orthorhombic Hf$_5$In$_2$Ga (#55) | ML-DFT-r2SCAN | ε″ (interband, 1.25 eV) 31.9
rhombohedral Na$_2$Au$_3$F$_6$ (#167) | ML-DFT-r2SCAN | reflectivity (450 nm) 9.9 %
BiLaS3 (P21/m) | ML-r2SCAN+rVV10 | Debye temperature from the mean phonon frequency 308 K
monoclinic Mn$_2$VO$_3$(AsO$_4$) (#8) | ML-r2SCAN+U and HSE06 | maximum IR mode intensity 1708 km/mol
rhombohedral Au$_2$InBi (#166) | ML-DFT-r2SCAN | lowest principal unscreened plasma frequency 8.00 eV
hexagonal SrZnGa (#194), (10$\bar{1}$0) slab | ML-DFT-r2SCAN | direction-averaged surface stress (tensile positive) 0.09 N/m
hexagonal Hf$_2$CoW$_3$ (#194) | ML-DFT-r2SCAN | density ρ 16.0 g/cm3
Ca2Sc2O5 (Imma) | ML-DFT-r2SCAN | volume 13.3 Å^3/atom
cubic Ta$_3$MnPt$_2$N (#227) | ML-DFT-r2SCAN | volume 14.6 Å^3/atom
tetragonal Zr$_4$V$_8$Zn$_{11}$Cu$_6$ (#115) | ML-DFT-r2SCAN | ε″ (interband, 3 eV) 15.0
hexagonal CaAgO (#187) | ML-r2SCAN+rVV10 | ρλ along the worst axis 176 ×10⁻¹⁶ Ω m²
tetragonal La$_3$Ni$_2$As$_2$N$_3$ (#139) | ML-DFT-r2SCAN | reflectivity (633 nm) 29.0 %